Estimates, from a fitted model

Table. ML-estimated melting point [kelvin].
Sn₃Y₄ is 1848
AlCsH₄ [I4₁/a] is 526